# A fitted model's guesses for possibly hypothetical materials (not calculations)

MoSe2 monolayer/Ag(100)
functional: ML-r2SCAN+rVV10 with HSE06 band edges
remark: this method failed a lab check
electron injection barrier: 0.53 eV

La2SiO5(100) with a Mo(110) overlayer
functional: ML-r2SCAN+rVV10 with HSE06 band edges
electron injection barrier: 2.12 eV

NiAl(110) on Ta2Si(101) (CuAl2 structure)
functional: ML-r2SCAN+rVV10
remark: this method failed a lab check
work of separation (WoS): 3.65 J m⁻²

LaGeI (2L)
functional: ML-r2SCAN+rVV10
remark: this method failed a lab check
interlayer separation energy: 0.230 J m⁻²